Estimated by a model fitted to DFT

We ran ML-estimated r2SCAN+rVV10 on Fm-3m Th(110) on Pnma NiGe(011) and found that its work of separation per unit area is 3.14 J m⁻².
When a Ru(0001) coating on N-terminated Ta2N(0001) is calculated with ML-estimated r2SCAN+rVV10 (remark: this method has passed no lab check, and failed one on pairs that react), the interface separation energy is 2.92 J m⁻².
When Im-3m W(100) on top of Cmcm HfSi2(010) is calculated with ML-estimated r2SCAN+rVV10, the work of separation per unit area is 4.91 J m⁻².
When Fm-3m TiN(100) on Cmcm Sr3Sn2O7(100) is calculated with ML-estimated r2SCAN+rVV10 (remark: this method failed a lab check: work of separation), the work of separation per unit area is 1.06 J m⁻².
When R-3m KYS2(0001) on top of Fmmm Cs2P3(001) is calculated with ML-estimated r2SCAN+rVV10, the work of separation per unit area is 0.6 J m⁻².
When P4/mmm TiAl(110) on top of P-3m1 CaI2(0001) is calculated with ML-estimated r2SCAN+rVV10 (remark: this method failed a lab check: work of separation), the work of separation per unit area is 0.27 J m⁻².
When a Ti(0001) coating on WO3(010) is calculated with ML-estimated r2SCAN+rVV10 (remark: this method failed a lab check: a work of adhesion's change between two substrates), the interface separation energy is 3.9 J m⁻².
We ran ML-estimated r2SCAN+rVV10 on I4/mcm Nb5Ge3(110) on top of Ima2 Ca2Al2O5(010) (remark: this method failed a lab check: work of separation) and found that its work of separation per unit area is 2.29 J m⁻².
We ran ML-estimated r2SCAN+rVV10 on P6_3/mmc Ta3AlC2(0001) on top of F-43m BN(111)B (remark: this method failed a lab check: work of separation) and found that its work of separation per unit area is 3.22 J m⁻².
When Fm-3m K2Te(110) on I-42d MgGeAs2(110) is calculated with ML-estimated r2SCAN+rVV10, the work of separation per unit area is 0.49 J m⁻².
When Pnma NiSi(001) on top of I4_1md TaAs(001) is calculated with ML-estimated r2SCAN+rVV10, the work of separation per unit area is 3.95 J m⁻².
We ran ML-estimated r2SCAN+rVV10 on I4/mcm Mo2B(101) on top of I-4 ZnAl2Se4(100) (remark: this method failed a lab check: work of separation) and found that its work of separation per unit area is 1.56 J m⁻².
We ran ML-estimated r2SCAN+rVV10 on P6_3/mmc Nb4AlC3(0001) on top of Pm-3m YAg(100) and found that its work of separation per unit area is 2.98 J m⁻².
We ran ML-estimated r2SCAN+rVV10 on Fm-3m Co2MnSn(110) on top of P4_2/mnm GeO2(110) (remark: this method failed a lab check: work of separation) and found that its work of separation per unit area is 1.57 J m⁻².
When Pm-3m CoGa(111) on top of P-1 Bi4O7(010) is calculated with ML-estimated r2SCAN+rVV10 (remark: this method failed a lab check: work of separation), the work of separation per unit area is 1.71 J m⁻².
When Fm-3m Co2FeAl(111) on top of Pm-3m LuMg(111) is calculated with ML-estimated r2SCAN+rVV10, the work of separation per unit area is 3.68 J m⁻².
When Pm-3m SmRh(111) on top of I4/mmm Ba3In2O6(001) is calculated with ML-estimated r2SCAN+rVV10 (remark: this method failed a lab check: work of separation), the work of separation per unit area is 1.95 J m⁻².
We ran ML-estimated r2SCAN+rVV10 on P6_3/mmc Hf(0001) on top of R-3 CaSnO3(0001) (remark: this method failed a lab check: work of separation) and found that its work of separation per unit area is 2.26 J m⁻².
When Fm-3m Mg2Si(110) on Pmn21 Ag3PS4(100) is calculated with ML-estimated r2SCAN+rVV10, the work of separation per unit area is 1.22 J m⁻².
When Pm-3m Sc3InN(100) on top of P4_2/mnm CoGa3(001) is calculated with ML-estimated r2SCAN+rVV10, the work of separation per unit area is 2.87 J m⁻².
We ran ML-estimated r2SCAN+rVV10 on Fm-3m TiN(100) on top of Pnma Pd3B(110) and found that its work of separation per unit area is 1.88 J m⁻².
When R-3m SrCN2(11-20) on top of P4_2/mnm ZnSb2O6(101) is calculated with ML-estimated r2SCAN+rVV10, the work of separation per unit area is 0.93 J m⁻².
When C2/m TaSb2(20-1) on top of P6_3/mmc Ti3Al(10-10) is calculated with ML-estimated r2SCAN+rVV10, the work of separation per unit area is 3.03 J m⁻².
When Immm Nb3B4(001) on top of P6_3/mmc BaNiO3(10-10) is calculated with ML-estimated r2SCAN+rVV10 (remark: this method failed a lab check: work of separation), the work of separation per unit area is 3 J m⁻².